At the ML-r2SCAN+rVV10 level, a neutral Bi vacancy in BiInTe3 (P4/nnc) (Bi-rich conditions) shows a defect formation energy of 1.95 eV.
At the ML-r2SCAN meta-GGA level, a neutral Ag vacancy in AgPTe (Pnma) (Ag-rich conditions) shows a defect formation energy of 0.13 eV.
At the ML-r2SCAN meta-GGA level, a neutral Hg vacancy in HgTl (Pm-3m) (Hg-rich conditions) shows a defect formation energy of 0.30 eV.
At the ML-HSE06 hybrid DFT level, a neutral Se vacancy in Be2MgSe3 (Cc) (Se-rich conditions) shows a defect formation energy of 4.54 eV.
According to ML-HSE06 hybrid DFT, a neutral O vacancy in Ba24O32PbSr7 (R3m) (O-rich conditions) has a defect formation energy of 5.21 eV.
At the ML-r2SCAN meta-GGA level, a neutral vanadium vacancy in CrMgO4V (Imma) (V-rich conditions) shows a defect formation energy of 4.64 eV.
At the ML-r2SCAN+rVV10 level, a neutral Sb vacancy in ordered InSb0.25P0.75 (P-43m) (Sb-rich conditions) shows a defect formation energy of 2.47 eV.
According to ML-r2SCAN meta-GGA, a neutral Ge vacancy in AsGeRh2 (Pmn21) (Ge-rich conditions) has a defect formation energy of 2.46 eV.